About these data: all values are estimated by a machine-learned model of the named method and are neither calculated nor measured. Some random noise has been added.

Note that the surrogate r2SCAN relaxed work of separation (impurity left on the energetically preferred surface) for the Na(110)/C54-type TiSi2(001) boundary decorated with 9.2 F atoms per square nanometre (remark: not checked against measurements) is about 0.35 J/m².
With exchange and correlation described by surrogate r2SCAN, the relaxed film-substrate work of separation for Mg(0001) deposited over C impurities at 1.3e15 cm⁻² on YSi(010) (CrB structure) (remark: not checked against measurements) is 1.3 J/m².
Note that the surrogate HSE06 pair binding energy (energy of the isolated neutral defects minus that of the neutral pair) for Sb on the O sublattice and Sr occupying one Cu site side by side in Cu2O (Pn-3m) is 0.4 eV.
The predicted segregation energy (minimum dopant energy over interface sites minus its energy within the semiconductor) for N substituting for Si at the buried interface of Pt7Cu-covered Si(110) (remark: an idealized interface), using surrogate r2SCAN, is -3.42 eV.
The surrogate r2SCAN relaxed work of separation (impurity left on the energetically preferred surface) for an overlayer of Ir(111) on K2NiF4-type Sr2TiO4(001) with an amount of N equivalent to 0.21 ML at the buried interface (remark: not checked against measurements) is 0.71 J/m2.
Evaluating the relaxed work of separation (impurity left on the energetically preferred surface) for the Au(111)/RuO2(100) (rutile structure) boundary decorated with a sheet density of 3.1e14 Cr atoms per cm² (remark: not checked against measurements) with surrogate r2SCAN gives 0.58 J/m2.
Result for an overlayer of Cu(001) on CoSi(110) (FeSi structure) with N at 5.5 atoms per nm² at the buried interface (remark: this method has passed no lab check, and failed one on pairs that react), surrogate r2SCAN+rVV10 level, work of separation (relaxed, with the impurity staying on whichever surface gives the lower energy): 2.61 J/m2.
For the segregation energy (best interface site versus semiconductor bulk, negative values favour pile-up) for Cl at an interstitial site at the ZrSi/Ge(001) interface (remark: an idealized interface), the surrogate r2SCAN value is -3.34 eV.
[surrogate HSE06] The pair binding strength (energy by which the neutral pair lies below its separate neutral constituents) for one N atom in place of a host O atom adjacent to Au on the Zn sublattice in ZnO is 1.2 eV.
The surrogate r2SCAN value of the minimum segregation energy (interface minus semiconductor interior, at the most favourable site) for interstitial Hf at the interface that Si(001) forms with Hf2Ni (remark: an idealized interface) is -3.2 eV.
Applied to the Co_Si substitutional defect and the Mn-on-Si substitution on neighbouring sites in HfSiO4 (remark: all defects neutral), surrogate HSE06 gives the binding energy as 0.9 eV.
Modelling C occupying one Si site at the interface of VGe2 (CrSi2 type) on Si(111) (remark: an idealized interface) with surrogate r2SCAN, one finds that the interface segregation energy is -1.1 eV.
Using surrogate HSE06, we find that the interstitial detachment energy (cost of moving the added interstitial far from the cluster, all species neutral) for interstitial Mo held at a vacancy decorated with three S on adjacent substitutional sites in Ge (Fd-3m) is 1.93 eV.
The surrogate r2SCAN number for the dopant segregation energy (best interface site relative to the semiconductor interior, negative if the interface is preferred) of an interstitial Fe atom located at the Si(001)/HfGe2 boundary (remark: an idealized interface) is -2.5 eV.
The surrogate r2SCAN prediction for the best-site segregation energy (interface minus semiconductor interior) of the Pd interstitial at the boundary between SiGe(001) and a film of Ta2Si (remark: an idealized interface) is -1.5 eV.
The surrogate HSE06 result for the pairwise binding energy of an extra Ti atom between lattice sites and Mn occupying one Si site side by side in HfSiO4 (I41/amd) (remark: all defects neutral) is 7.2 eV.
The pairing energy (isolated neutral defects minus neutral pair, positive if bound) that surrogate HSE06 assigns to a single Ru interstitial with the Ca_Al substitutional defect as its nearest neighbour in α-Al2O3 is 6.31 eV.
